| Crystal | Space group | System | Theory | Remark | Result |
|---|---|---|---|---|---|
| TbFe2SiC | Cmcm | - | ML-r2SCAN | - | intraband plasma frequency 2.02 eV |
| SiSO4 | C2 | (001) facet | ML-r2SCAN+rVV10 | - | E_surf 0.24 J/m2 |
| LaTl | Fmm2 | - | ML-r2SCAN+rVV10 | - | bulk modulus K 50.9 GPa |
| CdGeN2 | I-42d | O on N's site | ML-r2SCAN with HSE06 band edges | further charges may be stable | donor level (+/0) above E_v 2.02 eV |
| Rb4SnGeSe4S2 | Cmc21 | - | ML-r2SCAN+rVV10, quasi-harmonic to first order | - | direction-averaged linear expansion coefficient α_L(300 K) computed with the r2SCAN functional 25.6 ppm/°C |
| MgZn7Te8O32 | C2 | (10-1) surface | ML-r2SCAN | - | E_surf 0.93 J/m2 |
| Bi2ZnSnO8 | P21/c | at 300 kelvin | ML-r2SCAN | - | phonon thermal conductivity of the isotopically pure crystal 6.2 W/m-K |
| non-crystalline Ti0.43B0.42Nb0.15O1.865 | - | - | ML-r2SCAN with HSE06's shift | a learned potential made the glass; this method failed a lab check | estimated Tauc-plot optical bandgap 4.21 eV |
| BiAs6Se4 | Cmcm | (130) surface | ML-r2SCAN | - | E_surf 0.14 J/m2 |
| double perovskite strontium yttrium tantalate | - | vanadium substitutional on Y, at the defect's most favorable μ limit | ML-r2SCAN with HSE06 band edges | further charges may be stable | defect formation enthalpy with the Fermi energy at midgap 0.13 eV |
| CaCO3(10−14)/In(101) interface | - | - | ML-r2SCAN+rVV10 with HSE06 band edges | - | Schottky barrier Φ_n 3.27 eV |
| pentaniobium trisilicide | I4/mcm | neutral Nb vacancy defect (Vac_Nb), Nb-rich regime | ML-r2SCAN | - | defect formation energy 3.06 eV |
| LuBiC3O9 | P-1 | - | ML-HSE06 | - | estimated E_gap 5.56 eV |
| ZnInNS | P-6m2 | - | ML-r2SCAN+rVV10 | - | bulk modulus K 107 GPa |
| CdS0.8125Se0.1875/In0.4375Ga0.5625As0.6875Sb0.3125 on GaAs(001) | - | - | ML-HSE06 + SOC | this method failed a lab check | barrier height for holes going from CdS0.8125Se0.1875 to In0.4375Ga0.5625As0.6875Sb0.3125 -1.73 eV |
| ML arsenene/Pb(111) interface | - | - | ML-r2SCAN+rVV10 with HSE06 band edges | this method failed a lab check | Schottky barrier Φ_n 0.59 eV |